We used a machine-learned model to estimate what the named method would give for every value below; these are not calculations or measurements. Some random noise has been added.

In the case of Cu(001)/TiO2-ended cubic perovskite-type BaTiO3(001) with 1.0e15 H atoms per square centimetre between film and substrate (remark: this method failed a lab check: a work of adhesion's change between two substrates), the relaxed film-substrate work of separation from surrogate r2SCAN+rVV10 is 0.9 J/m².
Surrogate r2SCAN relaxed work of separation for an overlayer of AgMg(110) on LaScO3(100) (orthorhombic perovskite structure) with N at a dose of 4.4e14 cm^-2 at the buried interface (remark: not checked against measurements): 1.1 J/m².
The short answer is that the surrogate r2SCAN work of separation (relaxed, with the impurity staying on whichever surface gives the lower energy) for an interface holding 1.50 ML of B between Sb(0001) and HfO2(-111) (baddeleyite structure) (remark: not checked against measurements) is 0.2 J/m².
For an overlayer of Na(110) on N-ended TaN(0001) (tungsten carbide structure) with 1.50 ML of B at the buried interface (remark: not checked against measurements), surrogate r2SCAN gives the relaxed separation work as 1.32 J/m².
The surrogate r2SCAN data give the relaxed film-substrate work of separation for the W(110)/Ta-ended TaN(10-12) (tungsten carbide structure) stack with 5.8 atoms of S per square nanometre between the layers (remark: not checked against measurements) as 3.1 J/m².
In this work, the relaxed separation energy per unit area for a layer of Cr(110) on a substrate of ZrN(110) (rock salt structure) with B at 7.9 atoms per nm² sandwiched between them (remark: not checked against measurements) at the surrogate r2SCAN level is 4.1 J/m2.
We report the surrogate r2SCAN+rVV10 impurity-modified work of separation for the Nb(110)/PtCoO2(01-12) (delafossite structure) junction incorporating 0.94 ML of S (remark: this method has passed no lab check, and failed one on pairs that react) as about 1.1 J/m².
Note on Be(0001) on Mo-ended rhombohedral MoB2-type MoB2(0001) with 1.1e15 atoms/cm² of C trapped beneath the film (remark: not checked against measurements): work of separation (relaxed, with the impurity staying on whichever surface gives the lower energy) with surrogate r2SCAN is about 4.1 J/m2.
Going by surrogate r2SCAN, the relaxed adhesion energy (work per area to split the interface, minimized over which surface keeps the impurity) for the Pd(111)/BeAl2O4(100) (olivine structure) interface with C at 0.82 monolayer coverage (remark: not checked against measurements) should be 0.5 J/m².
Surrogate r2SCAN | B-ended VB2(0001) (aluminium diboride structure) coated with Ba(110), with 13.0 atoms of H per square nanometre at the boundary (remark: not checked against measurements) | work of adhesion (energy per area to part the interface into relaxed surfaces, leaving the impurity where the energy is lower) | 1.1 J/m2
Note that the surrogate r2SCAN+rVV10 relaxed separation work (lower of the values for leaving the impurity on the film or on the substrate) for the Ta(110)/YAlO3(100) (orthorhombic perovskite structure) interface after the addition of O impurities at 9.2e14 cm⁻² (remark: this method failed a lab check: a work of adhesion's change between two substrates) is about 1.3 J/m².
For the relaxed work of separation (impurity left on the energetically preferred surface) of the Pd(111)/ZnWO4(010) (wolframite structure) boundary decorated with 2.9 N atoms per square nanometre (remark: not checked against measurements), surrogate r2SCAN yields 0.4 J/m2.
Within surrogate r2SCAN, the relaxed work of separation (cost per unit area of detaching the film, with the impurity on the more favourable face) for HfSi(210) (FeB structure) coated with Nb(110), with 2.8 atoms/nm² of H at the boundary (remark: not checked against measurements) comes to 3.3 J/m2.
The relaxed work of separation (cost per unit area of detaching the film, with the impurity on the more favourable face) obtained with surrogate r2SCAN+rVV10 for Pb(001) in contact with Al-ended Ti2AlN(0001) (211 MAX structure) across an interface containing Cl at 5.4 atoms per nm² (remark: this method has passed no lab check, and failed one on pairs that react) is 0.48 J/m2.
When the K(110)/MoC(10-11) (tungsten carbide structure) interface after the addition of F at a dose of 5.0e14 cm^-2 (remark: not checked against measurements) is treated with surrogate r2SCAN, the work of separation is about 0.57 J/m².
